Read every value below as a machine-learned estimate of what the stated method would give, not as a calculation or measurement. Some random noise has been added.

The ML-predicted DFT (r2SCAN) functional places the segregation energy for nitrogen substituting for Ge at the interface of TaPd₃ (relaxed from COD 1523443) on Ge (111) (remark: an idealized interface) at -1.9 eV.
This section concerns an interstitial niobium atom where a-Al₂Mg₂O₅ meets Si (100) (remark: an idealized interface; a learned potential made the glass), whose segregation energy (final minus initial energy as the dopant leaves the semiconductor interior for the best interface site) in ML-predicted DFT (r2SCAN) is -0.4 eV.
Property: interfacial dopant segregation energy; system: aluminum on the Ge sublattice at the Ca₅Si₃/Ge (111) interface (remark: an idealized interface); ML-predicted DFT (r2SCAN) value: -0.34 eV.
Within ML-predicted DFT (r2SCAN), the dopant segregation energy (positive if the dopant prefers the semiconductor interior to every interface site) for an extra sulfur atom between lattice sites at the buried interface of Ca-covered SiGe (110) (remark: an idealized interface) comes to -5.3 eV.
If you need the energy of segregation (dopant at the optimal interface site minus dopant in the semiconductor) for an interstitial copper atom at an interface site in the Zr₂Si/Ge (111) stack (remark: an idealized interface), ML-predicted DFT (r2SCAN) gives -2.4 eV.
The ML-predicted DFT (r2SCAN) result for the minimum segregation energy (interface minus semiconductor interior, at the most favourable site) of an extra manganese atom between lattice sites placed at the HfMo₂-on-Si (100) interface (remark: an idealized interface) is -2.85 eV.
The table lists the ML-predicted DFT (r2SCAN) solute segregation energy (energy with the dopant at its preferred interface site less that with it in the semiconductor) for an interstitial platinum atom where ZrVSi meets Si (110) (remark: an idealized interface) as about -2.2 eV.
For a system consisting of a single platinum interstitial at an interface site in the Ni/Si (100) stack (remark: an idealized interface), the ML-predicted DFT (r2SCAN) segregation energy (negative when the best interface site is more stable than a site inside the semiconductor) is -2.52 eV.
With the ML-predicted DFT (r2SCAN) functional, the bulk-to-interface transfer energy (dopant energy at the best interface site minus that in the semiconductor) for an interstitial chromium atom at the interface between La and Si (110) (remark: an idealized interface) works out to -2.0 eV.
ML-predicted DFT (r2SCAN) best-site segregation energy (interface minus semiconductor interior) for the HfSi₂/SiGe (100) interface with a single bismuth atom replacing Si (remark: an idealized interface): -1.6 eV.
